Crystal; Symmetry; Functional; Reflectivity for light of wavelength 633 nm [%]
PdZrCa2Sr; P4/mmm; ML-r2SCAN; 57.7
Ir4Sr2Ge3As; P-4m2; ML-r2SCAN; 57.5
Sn7Ag14Ni2Al9La8; Pm; ML-r2SCAN; 54.3
BaYZn2; P4/mmm; ML-r2SCAN; 51.7
Sr4NiGe8Ir6Rh; P63/m; ML-r2SCAN; 53.7
LaMnIn4; Cmcm; ML-r2SCAN; 63.3
Ga8AuAg2; P-3; ML-r2SCAN; 78.9
Al2Ir3Ti; P-3m1; ML-r2SCAN; 45.9